Predictions of a model fitted to DFT for real and hypothetical materials (not first-principles results)

Compound, Space group, System, Theory, Remark, Result
non-crystalline La2O3/Y2O3-doped SiO2 (12.1 mol% La2O3 and 2.9 mol% Y2O3), -, -, ML-DFT-HSE06, a learned potential made the glass, estimated energy gap including band tails 5.84 eV
CuMnP2O7, C2, -, ML-r²SCAN+U, -, CBM effective mass 6.0 mₑ
VB(010) (Cmcm)/ScPO4(110) (I41/amd), -, -, ML-r²SCAN+rVV10 with HSE06 band edges, this method failed a lab check, electron Schottky barrier 1.66 eV
LiGaHfBr6, P-31c, -, ML-r²SCAN+rVV10, -, CBM effective mass 1.78 mₑ
TmSSe, P213, "S and Se on each other's sites, charge: 0", ML-DFT-r2SCAN, -, energy cost of swapping two nearby atoms 0.11 eV
Fe2Ge, I4/mcm, (110) surface, ML-DFT (LDA), -, γ_surf 1.74 J/m^2
AgPS, Pnma, C on S's site, ML-DFT-HSE06, further charges may be stable, (1+/0) CTL above the VBM 0.12 eV
WZrZn3, P-1, -, ML-DFT-r2SCAN, -, ħω_p 3.01 eV